Properties predicted by machine learning

We ran ML-r2SCAN on the (010) face of Sr2In2Ga (C2/m, no. 12) and found that its electron work function is 3.35 eV.